Machine-learning estimates, not calculations

* cubic MgAg(110)/C15 ZrW$_2$(110) stack: ML-estimated r2SCAN+rVV10 work of separation 2.94 J/m^2